These calculated values have been blurred a little, so none is exact

| Crystal | Symmetry | Case | Functional | Remark | Result |
|---|---|---|---|---|---|
| HfO2 | Pca21 | nearest-neighbor pair of an O_i interstitial and an O interstitial | approximate HSE06 | the host may rearrange around O_i(+2) | binding energy (positive if they attract) (O_i(0) + O_i(+2) → O_i–O_i(+2)) 0.16 eV |
| SiGe, ordered as zinc blende (the real alloy is random) | - | nearest-neighbour configuration of Ga on the Si sublattice and Sn substituting for Ge | approximate HSE06 | Sn_Ge(0) can rearrange into a lower defect | neutral binding energy 0.29 eV |
| wurtzite GaN | - | substitutional indium on the gallium sublattice paired with interstitial nitrogen | approximate HSE06 | - | fixed-charge binding energy for In_Ga(0) + N_i(0) → In_Ga–N_i(0) -0.31 eV |
| rhombohedral LaAlO3 | - | Si occupying one Al site as a nearest neighbour of Sr occupying one La site | approximate HSE06 | - | binding energy (positive if they attract) (Si_Al(+1) + Sr_La(0) → Si_Al–Sr_La(+1)) 0.22 eV |
| beta-Ga2O3 | C2/m | Fe occupying one Ga site adjacent to the Ge-on-Ga substitution | approximate HSE06 | - | binding energy (positive if they attract) (Fermi level at the conduction band's bottom) 0.31 eV |
| anatase (TiO2) | - | F_O substitutional defect with the N_O substitutional defect as its nearest neighbour | approximate HSE06 | - | binding energy (positive if they attract) (F_O(+1) + N_O(-1) → F_O–N_O(0)) -0.27 eV |
| silicon | - | complex of a V_Si vacancy and a vacant Si site | approximate HSE06 | - | binding energy (positive if they attract) (v_Si(-1) + v_Si(0) → v_Si–v_Si(-1)) 2.36 eV |
| monoclinic ZrO2 | P21/c | Hf replacing a Zr atom next to interstitial F | approximate HSE06 | Hf_Zr–F_i can rearrange into a lower defect; the host may rearrange around F_i(0); F_i can rearrange into a lower defect | neutral binding energy 0.05 eV |
| CuAu-I ordered InGaAs2 | P-4m2 | tin substituting for indium beside silicon on the indium site, an ordered alloy | approximate HSE06 | - | neutral-state association energy -0.08 eV |
| 4H-SiC | - | substitutional oxygen on the carbon sublattice beside oxygen at a carbon site | approximate HSE06 | O_C–O_C(+4) may not be converged | fixed-charge binding energy for O_C(+2) + O_C(+2) → O_C–O_C(+4) -1.45 eV |
| hafnon, HfSiO4 | - | fluorine atom occupying an oxygen site next to a Ti_Hf substitution | approximate HSE06 | the host may rearrange around F_O(-1) | energy released by the reaction F_O(-1) + Ti_Hf(-2) → F_O–Ti_Hf(-3) -1.01 eV |
| bulk 2H-WSe2 | - | complex of a V_W vacancy and a tungsten vacancy | approximate HSE06 | - | binding energy (positive if they attract) (v_W(-1) + v_W(-1) → v_W–v_W(-2)) 2.17 eV |
| MgO | Fm-3m | Li on Mg's site next to Li on Mg's site | approximate HSE06 | - | reaction energy gain for Li_Mg(-1) + Li_Mg(0) → Li_Mg–Li_Mg(-1) 0.57 eV |
| cuprite Cu2O | - | vacancy of O next to interstitial H | approximate HSE06 | the atom fills the vacancy | stabilization energy of the pair in v_O(0) + H_i(+1) → v_O–H_i(+1) 1.25 eV |
| litharge-type SnO | - | In_Sn-In_Sn pair | approximate HSE06 | - | binding energy (positive if they attract) (between neutral defects) 1.07 eV |
| 2H-MoS2 | - | Cl-on-S substitution next to a single Re atom replacing Mo | approximate HSE06 | the donor level of Re_Mo is probably too deep | energy lowering upon pairing, Cl_S(0) + Re_Mo(0) → Cl_S–Re_Mo(0) 1.05 eV |
| sinoite (Si2N2O) | - | vacancy on the O sublattice next to the Al_Si substitutional defect | approximate HSE06 | - | binding energy (positive if they attract) (Al_Si(-1) + v_O(+2) → Al_Si–v_O(+1)) 2.04 eV |
| wurtzite AlN | - | Ca on Al's site next to interstitial H | approximate HSE06 | - | energy gain upon Ca_Al(0) + H_i(+1) → Ca_Al–H_i(+1) 1.39 eV |
| beta-Si3N4 | - | Al_Si substitution paired with titanium in place of one silicon atom | approximate HSE06 | - | binding energy, neutral complex from neutral partners -0.47 eV |
| α-Al2O3 | R-3c | Ge_Al-O_i pair | approximate HSE06 | - | binding energy associated with Ge_Al(+1) + O_i(-2) → Ge_Al–O_i(-1) 0.91 eV |
| HfZrO4 | Pc | yttrium in place of one hafnium atom beside magnesium replacing a hafnium atom, an ordered alloy | approximate HSE06 | Mg_Hf–Y_Hf can rearrange into a lower defect; the host may rearrange around Mg_Hf(0) | binding energy (positive if they attract) (Mg_Hf(0) + Y_Hf(-1) → Mg_Hf–Y_Hf(-1)) 0.96 eV |
| ZB InP | - | Si_In-Si_In pair | approximate HSE06 | - | charge-neutral pair binding energy -0.48 eV |
| diamond (C) | - | N on the C site next to interstitial C | approximate HSE06 | - | binding energy associated with N_C(0) + C_i(-1) → N_C–C_i(-1) 5.97 eV |
| α-quartz SiO2 | - | first-neighbour pair formed by the C_O substitutional defect and a single Ga atom replacing Si | approximate HSE06 | C_O–Ga_Si(+1) has rearranged away from the named sites; C_O–Ga_Si can rearrange into a lower defect | defect-pair binding energy for C_O(+2) + Ga_Si(-1) → C_O–Ga_Si(+1) 4.4 eV |